Surrogate-model predictions

Calculations on Al on Si's site next to Pd on Si's site in 4H-SiC (P63mc) with ML-estimated HSE06 hybrid DFT (remark: shallow levels aren't counted) yield a (+/0) charge transition level above the VBM of 0.08 eV. With estimated HSE06 hybrid DFT, we obtain for cobalt hopping between interstitial positions in MgO (Fm-3m, cubic) (rock-salt, doubly positive) a migration barrier of 0.52 eV. With surrogate HSE06 hybrid DFT, we obtain for interstitial Na next to interstitial Ni in zinc-blende GaAs (F-43m) a complex binding energy for (Na_i-Ni_i)^{•} formed from Na_i^{•} + Ni_i^{×} (energy released on pairing) of 0.12 eV. With ML-estimated HSE06 hybrid DFT, we obtain for the Sb_Si-Cu_i associate in low quartz (SiO2) a complex binding energy for (Sb_Si-Cu_i)^{••} formed from Sb_Si^{•} + Cu_i^{•} (energy released on pairing) of -1.04 eV.